crystal  space group  functional  remark  result
cubic HfO$_{2}$(110)/YMg(110) stack  -  ML-r2SCAN+rVV10  this method failed a lab check  ideal work of separation 2.27 J m-2
GdCu2Ge2  I4/mmm  ML-DFT (r2SCAN)  -  shear modulus 62 GPa
Te$_{0.51}$Bi$_{0.38}$Ge$_{0.11}$O$_{1.81}$ glass  -  ML-r2SCAN with HSE06's shift  a learned potential made the glass; this method failed a lab check  predicted optical band gap (Tauc) 3.62 eV
trigonal PbMn$_{2}$O$_{6}$  P$\bar{3}$1m  ML-r2SCAN+U and HSE06  -  static k value 18.9
hexagonal Sn$_{3}$IrY$_{5}$(10$\bar{1}$1) slab  P6$_{3}$/mcm  ML-r2SCAN+rVV10  -  WF 3.27 eV
monoclinic HgBeSi$_{2}$P$_{4}$  C2  ML-DFT (r2SCAN)  -  clamped-ion permittivity ε$_{∞}$ computed with the r2SCAN functional 10.5
ScNi contact to SiGe(100)  -  ML-r2SCAN with HSE06 band edges  this method failed a lab check  n-type SBH 0.33 eV
Ge$_{41}$Sb$_{59}$ glass  -  ML-hybrid DFT (HSE06)  a learned potential made the glass  predicted energy gap excluding band tails 1.28 eV
Si$_{0.48}$Sr$_{0.43}$Zr$_{0.09}$O$_{x}$N$_{y}$ glass (N/(N+O) = 0.14)  -  ML-r2SCAN with HSE06's shift  a learned potential made the glass; this method failed a lab check  predicted optical band gap (Tauc) 4.77 eV
tetragonal WTaZnO$_{6}$  P4$_{2}$nm  ML-r2SCAN+U  -  bulk modulus 208 GPa
tetragonal dicalcium stannate  I4/mmm  ML-r2SCAN0  -  static k value 30.4
triclinic V$_{2}$SiSe$_{5}$  P$\bar{1}$  ML-r2SCAN+rVV10  -  predicted band gap E$_{g}$ 0.18 eV